1. LiLaMo2O8 in P-1: ML-r2SCANh estimated band gap 4.78 eV
2. YIn3AgPt13 in Imma: ML-DFT-r2SCAN estimated band gap 0.00 eV